Approximate values from a learned model

[ML-DFT-r2SCAN] orthorhombic V2Zn5Sb2 (space group Pnnm, No. 58): universal anisotropy index A^U = 0.158
[ML-DFT-r2SCAN] Ca2Pd4CuAl3 (space group P-4m2): universal anisotropy index A^U = 0.70
[ML-DFT-r2SCAN] hexagonal La3RhAu3Sn2 (space group P-62m, No. 189): universal anisotropy index A^U = 0.47
[ML-DFT-r2SCAN] orthorhombic VPt3Al2 (space group Pmmm, No. 47): universal anisotropy index A^U = 0.67
[ML-DFT-r2SCAN] tetragonal Ag2ZnF (space group P4/mmm, No. 123): universal anisotropy index A^U = 3.5
[ML-DFT-r2SCAN] hexagonal HoRh3Sb2 (space group P6/mmm, No. 191): universal anisotropy index A^U = 0.220
[ML-DFT-r2SCAN] argyrodite Li6O(PO4)Cl: universal anisotropy index A^U = 0.158
[ML-DFT-r2SCAN] cubic Ba2AlTiO6 (space group Fm-3m, No. 225): universal anisotropy index A^U = 0.214
[ML-DFT-r2SCAN] trigonal V2Ni (space group P-3m1, No. 164): universal anisotropy index A^U = 0.30
[ML-DFT-r2SCAN] tetragonal Li3MnO3 (space group P42/mnm, No. 136): universal anisotropy index A^U = 0.49
[ML-DFT-r2SCAN] trigonal Pt3SnBi5 (space group P31m, No. 157): universal anisotropy index A^U = 1.39
[ML-DFT-r2SCAN] PdS (space group Imm2): universal anisotropy index A^U = 2.16
[ML-DFT-r2SCAN] tetragonal ScV4Al8 (space group I4/mmm, No. 139): universal anisotropy index A^U = 0.138
[ML-DFT-r2SCAN] Ba2SmPtO6 (space group Fm-3m): universal anisotropy index A^U = 0.70
[ML-DFT-r2SCAN] BaSrPb2F12 (space group I41md): universal anisotropy index A^U = 1.18
[ML-DFT-r2SCAN] hexagonal LaRhSn (space group P-62m, No. 189): universal anisotropy index A^U = 0.41
[ML-DFT-r2SCAN] orthorhombic Lu6NbGe5 (space group Immm, No. 71): universal anisotropy index A^U = 0.51
[ML-r2SCAN+U] trigonal Sr3Cu2PtO9 (space group P-3m1, No. 164): universal anisotropy index A^U = 0.131
[ML-DFT-r2SCAN] tetragonal Hf3Mg2Al (space group P4/mmm, No. 123): universal anisotropy index A^U = 2.00
[ML-DFT-r2SCAN] Li4SnMo3S7 (space group Pnnm): universal anisotropy index A^U = 0.57
[ML-DFT-r2SCAN] tetragonal Ca5Ga2Bi (space group I4/mcm, No. 140): universal anisotropy index A^U = 0.65
[ML-DFT-r2SCAN] tetragonal SrZn3In (space group I4mm, No. 107): universal anisotropy index A^U = 0.64
[ML-r2SCAN+rVV10] tetragonal Sc3Ni3Te9S2N (space group P-4m2, No. 115): universal anisotropy index A^U = 1.32
[ML-DFT-r2SCAN] orthorhombic CuCrTaAs4 (space group Imma, No. 74): universal anisotropy index A^U = 0.256